Surrogate-model predictions

formula  space group  system  theory  result
quartz-type GeO2  -  one Ni atom in an interstitial position paired with Hf occupying one Ge site at nearest-neighbour distance  estimated HSE06  binding energy at E_F = the host's own trapped hole's level 0.11 eV
monoclinic ZrO2  -  nearest-neighbour configuration of the Fe_i defect and F substituting for O  estimated HSE06  pair binding energy (F_O(+1) + Fe_i(+1) → F_O–Fe_i(+2)) -0.19 eV
bixbyite Y2O3  -  substitutional Al on the Y site in the first coordination shell of the Ti_Y substitutional defect  ML-predicted HSE06  energy gain upon Al_Y(+1) + Ti_Y(+1) → Al_Y–Ti_Y(+2) 0.25 eV
rock-salt MgO  -  S_O-Na_i complex  estimated HSE06  binding energy (positive if they attract) (S_O(0) + Na_i(+1) → S_O–Na_i(+1)) 0.13 eV
zinc-blende InP  -  complex of a N interstitial and a Ni_i interstitial  ML-estimated HSE06  fixed-charge binding energy (q = +1) 0.74 eV
Hf0.5Zr0.5O2 in hafnia's polar orthorhombic form, with Hf and Zr in alternate (001) planes  -  nearest-neighbor pair of a Na_i interstitial and Si at a Hf site  ML-HSE06  charge-neutral pair binding energy 1.3 eV
alpha-Al2O3  -  1NN complex of the Hf-on-Al substitution with a single Fe atom replacing Al  surrogate HSE06  binding energy for Fe_Al(-1) + Hf_Al(0) → Fe_Al–Hf_Al(-1) 1.17 eV
4H-SiC  -  nearest-neighbour pair of an extra Li atom between lattice sites and the Cl-on-C substitution  ML-HSE06  binding energy (positive if they attract) (between neutral defects) 1.8 eV
CuAu-I ordered InGaAs2  P-4m2  P on As's site next to interstitial O, an ordered alloy  ML-estimated HSE06  binding energy for E_F pinned at the conduction band's bottom 0.39 eV
monoclinic HfO2  P21/c  Lu on Hf's site next to Si on O's site  estimated HSE06  Fermi-level-dependent binding energy at the conduction band's bottom -0.49 eV
wurtzite BeO  -  Si_Be-Li_i pair  estimated HSE06  neutral complex dissociation energy 1.63 eV
HfSiO4  I41/amd  Nb_Si-V_O complex  ML-HSE06  binding energy (positive if they attract) (Nb_Si(-1) + v_O(-2) → Nb_Si–v_O(-3)) 2.21 eV